Estimated by a model fitted to DFT

Calculations on a cubic MgAu(111)/face-centered cubic Pd(100) stack with ML-estimated r2SCAN+rVV10 yield a work of separation of 3.14 J/m².
With ML-estimated r2SCAN+rVV10, we obtain for Fm-3m CaO(100) on R-3c NdAlO3(01-12) a work of separation of 1 J/m².
With ML-estimated r2SCAN+rVV10, we obtain for a cubic HfRu(110)/hexagonal AuSn(0001) stack a work of separation of 2.9 J/m².
With ML-estimated r2SCAN+rVV10, we obtain for a trigonal Nd$_2$O$_2$Se(0001)/trigonal Pr$_2$O$_2$S(0001) stack a work of separation of 2.03 J/m².
Calculations on the interface between Na(110) and TiC(001) (rock salt structure) with ML-estimated r2SCAN+rVV10 (remark: this method has passed no lab check, and failed one on pairs that react) yield a work of separation of 0.93 J/m².
With ML-estimated r2SCAN+rVV10, we obtain for Fd-3m ScNi2(110) on P6/mmm SrPd5(0001) a work of separation of 4.35 J/m².
With ML-estimated r2SCAN+rVV10, we obtain for Fd-3m ScNi2(110) on F-43m BeS(110) (remark: this method failed a lab check: work of separation) a work of separation of 1.81 J/m².
With ML-estimated r2SCAN+rVV10, we obtain for the interface between Re(0001) and C-terminated Ti$_3$AlC(111) (antiperovskite structure) (remark: this method has passed no lab check, and failed one on pairs that react) a work of separation of 5.55 J/m².
Calculations on a hexagonal TaB$_2$(0001)/zircon-type TaBO$_4$(100) stack with ML-estimated r2SCAN+rVV10 (remark: this method failed a lab check: work of separation) yield a work of separation of 2.26 J/m².
With ML-estimated r2SCAN+rVV10, we obtain for a cubic TiRu(111)/α-W(110) stack a work of separation of 4.95 J/m².
With ML-estimated r2SCAN+rVV10, we obtain for an α-W(110)/tetragonal Cu$_2$ZnGeSe$_4$(101) stack (remark: this method failed a lab check: work of separation) a work of separation of 2.72 J/m².
With ML-estimated r2SCAN+rVV10, we obtain for a tetragonal ZrSiS(001)/hexagonal YCu$_5$(10$\bar{1}$0) stack a work of separation of 1.76 J/m².
With ML-estimated r2SCAN+rVV10, we obtain for Fm-3m VN(100) on Im-3m Ta(100) a work of separation of 3.87 J/m².
Calculations on a hexagonal close-packed Os(0001)/D8m V$_5$Si$_3$(110) stack with ML-estimated r2SCAN+rVV10 yield a work of separation of 5.93 J/m².
With ML-estimated r2SCAN+rVV10, we obtain for an α-V$_3$S(100)/matlockite-type BaHBr(001) stack (remark: this method failed a lab check: work of separation) a work of separation of 0.94 J/m².
With ML-estimated r2SCAN+rVV10, we obtain for a tetragonal Mo$_2$B(001)/orthorhombic YSi(111) stack a work of separation of 3.5 J/m².
Calculations on Cmcm Pd3S(001) on Pnma Rb2ZnCl4(010) with ML-estimated r2SCAN+rVV10 (remark: this method failed a lab check: work of separation) yield a work of separation of 0.48 J/m².
Calculations on a hexagonal Ti$_2$AlC(0001)/monoclinic Zn$_2$V$_2$O$_7$(111) stack with ML-estimated r2SCAN+rVV10 (remark: this method failed a lab check: work of separation) yield a work of separation of 3.98 J/m².
Calculations on a tetragonal TaO$_2$(110)/orthorhombic Ba$_2$ZnBi$_2$(010) stack with ML-estimated r2SCAN+rVV10 (remark: this method failed a lab check: work of separation) yield a work of separation of 0.83 J/m².
Calculations on Co(0001) on SiC(11−20) (4H structure) with ML-estimated r2SCAN+rVV10 (remark: this method failed its lab check) yield a work of separation of 3.48 J/m².
Calculations on a tetragonal TaAs(001)/orthorhombic PdGe(111) stack with ML-estimated r2SCAN+rVV10 yield a work of separation of 3.31 J/m².
Calculations on a hexagonal CaAgAs(10$\bar{1}$0)/t-ZrO$_2$(100) stack with ML-estimated r2SCAN+rVV10 yield a work of separation of 1.26 J/m².
Calculations on a trigonal MgBr$_2$(0001)/rhombohedral Ca$_2$AsI(0001) stack with ML-estimated r2SCAN+rVV10 yield a work of separation of 0.12 J/m².
With ML-estimated r2SCAN+rVV10, we obtain for a cubic CdS(100)/orthorhombic Rh$_2$S$_3$(100) stack a work of separation of 1.12 J/m².